Estimates, from a fitted model

# ML-estimated formation enthalpy [eV/atom]; ML-estimated average volume per atom [Å³/atom]; ML-estimated thermal conductivity [W/(m K)]; ML-estimated Young's modulus [GPa]
F3 Ga2 = -2.3, 15.37, 2.6, 33.6
iridium(IV) iodide = -0.15, 34.6, 1.3, 25.4
Ba3LuAl3O9 = -3.5, 15.28, 1.8, 128
H6 O7 S1 Sr1 (Cc, #9) = -1.6, 10.11, 1.1, 36.4
I7Sb6 = -0.22, 38.4, 0.73, 20.9
Br6 Cs2 Na1 Nd1 = -2.2, 37.1, 0.48, 21.6
Br13 Sc3 Tc1 = -1.6, 30.8, 1.1, 21.7
Zn2Si = -0.06, 17.36, 9, 125
S3 Si1 Tl2 = -0.64, 26.2, 0.57, 23.4
titanium dicarbide = -0.37, 9.55, 43, 328
LaAl0.38Ni4.62 (P6/mmm) = -0.31, 14.56, 22, 158
Au3 Fe4 La3 O15 = -2.0, 12.90, 3.1, 143
Si12 Y1 = -0.09, 18.96, 22, 134
Ti4AlRu5 = -0.79, 14.19, 58, 306
TmP = -1.7, 21.8, 10, 156
NbAl0.41Cu1.59 (P63/mmc, #194) = -0.19, 14.12, 18, 217